Surrogate-model predictions

surrogate HSE06 run on 4H-silicon carbide in P63mc, Co-Co pair (Co(i)–Co(i)) finished: Eb (isolated defects minus complex) for Co(i) (q = 0) + Co(i) (q = +1) -> (Co(i)-Co(i)) (q = +1) = 0.61 eV